Calculated results with some random noise added

monoclinic hafnium oxide (space group P21/c), Ba incorporated on the Hf sublattice next to Lu incorporated on the Hf sublattice (Ba_Hf–Lu_Hf)
functional: approximate hybrid DFT (HSE06)
remark: the host may rearrange around Ba_Hf–Lu_Hf(-1)
transition level ε(-/3-) measured from the VBM: 1.68 eV